Approximate values from a learned model for possibly hypothetical materials:

Calculations on a Zn interstitial defect in La₃AgGeS₇ in I4 with an ML model of the study of a defect (r2SCAN, against HSE06's band edges) (remark: further charges may be stable) yield a mid-gap defect formation energy in the most favourable chemical-potential limit of 1.98 eV. Calculations on Au on Al's site in Al2O3 in Pbcn with an ML model of the study of a defect (r2SCAN, against HSE06's band edges) (remark: further charges may be stable) yield a mid-gap defect formation energy in the most favourable chemical-potential limit of 4.85 eV. Calculations on a Cl substitutional on Te in cadmium telluride in F4̄3m (at the chemical potential limit most favorable to the defect) with ML-r2SCAN+rVV10 with HSE06 band edges (remark: further charges may be stable) yield a defect formation energy E^f for a mid-gap Fermi level of 0.47 eV. With ML-r2SCAN with HSE06 band edges, we obtain for a Cl substitutional on O in dysprosium oxide in P3̄m1 (at the chemical potential limit most favorable to the defect) (remark: further charges may be stable) a defect formation energy E^f for a mid-gap Fermi level of 0.20 eV. Calculations on an In substitutional on Ti in SrTiN₂ in P4/nmm (at the chemical potential limit most favorable to the defect) with ML-r2SCAN with HSE06 band edges (remark: further charges may be stable) yield a defect formation energy E^f for a mid-gap Fermi level of 1.92 eV. Calculations on F on Se's site in Zn3Se2S in Cc (in the growth that favours it most) with ML-r2SCAN with HSE06 band edges (remark: further charges may be stable) yield a defect formation energy E^f for a mid-gap Fermi level of 1.13 eV. With ML-r2SCAN with HSE06 band edges, we obtain for a Hf-site vacancy in Sr₇Hf(BO₃)₆ in R3̄ (at the chemical potential limit most favorable to the defect) (remark: further charges may be stable) a defect formation energy E^f for a mid-gap Fermi level of 1.25 eV. With ML-r2SCAN with HSE06 band edges, we obtain for a Ga substitutional on Si in La₃AgSiS₇ in P6₃ (at the chemical potential limit most favorable to the defect) (remark: further charges may be stable) a defect formation energy E^f for a mid-gap Fermi level of -0.39 eV. With ML-r2SCAN+rVV10 with HSE06 band edges, we obtain for the As self-interstitial in As₂Te₂S in R3̄m (at the chemical potential limit most favorable to the defect) (remark: further charges may be stable) a defect formation energy E^f for a mid-gap Fermi level of 1.49 eV. Calculations on a Li interstitial defect in strontium cyanamide in R3̄m (at the chemical potential limit most favorable to the defect) with ML-r2SCAN with HSE06 band edges (remark: further charges may be stable) yield a defect formation energy E^f for a mid-gap Fermi level of -0.19 eV. Calculations on Sb on Se's site in BaSe3 in P-421m (in the growth that favours it most) with ML-r2SCAN+rVV10 with HSE06 band edges (remark: further charges may be stable) yield a defect formation energy E^f for a mid-gap Fermi level of 1.19 eV. With ML-r2SCAN with HSE06 band edges, we obtain for a Gd substitutional on Pb in PZT 75/25 in P1 (at the chemical potential limit most favorable to the defect) (remark: further charges may be stable) a defect formation energy E^f for a mid-gap Fermi level of -0.06 eV. With ML-r2SCAN with HSE06 band edges, we obtain for Cl on O's site in MgSiO3 in R-3 (in the growth that favours it most) (remark: further charges may be stable) a defect formation energy E^f for a mid-gap Fermi level of 3.33 eV. With ML-r2SCAN with HSE06 band edges, we obtain for interstitial Ba in SrBa3Ge2 in Pmc21 (in the growth that favours it most) (remark: further charges may be stable) a defect formation energy E^f for a mid-gap Fermi level of 1.60 eV. Calculations on a Sn substitutional on Bi in La₃Bi₅O₈I₄Br₄ in Cmm2 with an ML model of the study of a defect (r2SCAN+rVV10, against HSE06's band edges, with one trapped carrier's self-interaction removed) (remark: further charges may be stable) yield a mid-gap defect formation energy in the most favourable chemical-potential limit of 1.22 eV. With ML-r2SCAN+rVV10 with HSE06 band edges, we obtain for a Mg-site vacancy in magnesium sulfide in Fm3̄m (at the chemical potential limit most favorable to the defect) (remark: further charges may be stable) a defect formation energy E^f for a mid-gap Fermi level of 0.47 eV. With ML-r2SCAN+rVV10 with HSE06 band edges, we obtain for a Se-site vacancy in CaAgBiSe₃ in P2₁/m (at the chemical potential limit most favorable to the defect) (remark: further charges may be stable) a defect formation energy E^f for a mid-gap Fermi level of 1.65 eV. Calculations on O on Te's site in BeTe in F-43m with an ML model of the study of a defect (r2SCAN, against HSE06's band edges, with one trapped carrier's self-interaction removed) (remark: further charges may be stable) yield a mid-gap defect formation energy in the most favourable chemical-potential limit of 3.22 eV. With an ML model of the study of a defect (r2SCAN, against HSE06's band edges), we obtain for a Si interstitial defect in CsCu₇Hg₁₆B₈Te₃₂ in P1̄ (remark: further charges may be stable) a mid-gap defect formation energy in the most favourable chemical-potential limit of 2.34 eV. Calculations on a S substitutional on O in inverse spinel magnesium aluminate in P4₁22 (at the chemical potential limit most favorable to the defect) with ML-r2SCAN with HSE06 band edges (remark: further charges may be stable) yield a defect formation energy E^f for a mid-gap Fermi level of 2.44 eV. Calculations on a Si substitutional on Se in MgZn₃Se₄ in P4̄3m with an ML model of the study of a defect (r2SCAN, against HSE06's band edges) (remark: further charges may be stable) yield a mid-gap defect formation energy in the most favourable chemical-potential limit of 2.86 eV. Calculations on a Cu interstitial defect in Zn₂TaN₃ in Cmc2₁ with an ML model of the study of a defect (r2SCAN, against HSE06's band edges, with one trapped carrier's self-interaction removed) (remark: further charges may be stable) yield a mid-gap defect formation energy in the most favourable chemical-potential limit of 2.60 eV. Calculations on a N substitutional on O in indium gallium zinc oxide in R3m (at the chemical potential limit most favorable to the defect) with ML-r2SCAN with HSE06 band edges (remark: further charges may be stable) yield a defect formation energy E^f for a mid-gap Fermi level of 2.20 eV. With ML-r2SCAN with HSE06 band edges, we obtain for the Be self-interstitial in Y₂Be₂AlGaO₈ in C2/c (at the chemical potential limit most favorable to the defect) (remark: further charges may be stable) a defect formation energy E^f for a mid-gap Fermi level of 2.29 eV. With ML-r2SCAN with HSE06 band edges, we obtain for a Zr substitutional on Sc in scandium nitride in Fm3̄m (at the chemical potential limit most favorable to the defect) (remark: further charges may be stable) a defect formation energy E^f for a mid-gap Fermi level of -0.81 eV. With ML-r2SCAN with HSE06 band edges, we obtain for a La substitutional on Si in Si₃S₄ in I4̄m2 (at the chemical potential limit most favorable to the defect) (remark: further charges may be stable) a defect formation energy E^f for a mid-gap Fermi level of 2.60 eV. Calculations on Dy on Ba's site in Ba2PdO3 in Immm with an ML model of the study of a defect (r2SCAN, against HSE06's band edges) (remark: further charges may be stable) yield a mid-gap defect formation energy in the most favourable chemical-potential limit of 1.20 eV. Calculations on a Se substitutional on P in aluminum phosphide in F4̄3m (at the chemical potential limit most favorable to the defect) with ML-r2SCAN+rVV10 with HSE06 band edges (remark: further charges may be stable) yield a defect formation energy E^f for a mid-gap Fermi level of -0.21 eV. With ML-r2SCAN with HSE06 band edges, we obtain for a Ge substitutional on O in tin dioxide in P3₁21 (at the chemical potential limit most favorable to the defect) (remark: further charges may be stable) a defect formation energy E^f for a mid-gap Fermi level of 1.69 eV. Calculations on C on O's site in LiPrO2 in P21/c (in the growth that favours it most) with ML-r2SCAN with HSE06 band edges (remark: further charges may be stable) yield a defect formation energy E^f for a mid-gap Fermi level of 3.11 eV. Calculations on a Cl interstitial defect in YTiNbO₆ in P2₁/c with an ML model of the study of a defect (r2SCAN, against HSE06's band edges) (remark: further charges may be stable) yield a mid-gap defect formation energy in the most favourable chemical-potential limit of 5.03 eV. Calculations on a Rh substitutional on Si in CdZnSi₂P₄ in I4̄ with an ML model of the study of a defect (r2SCAN, against HSE06's band edges) (remark: further charges may be stable) yield a mid-gap defect formation energy in the most favourable chemical-potential limit of 2.45 eV.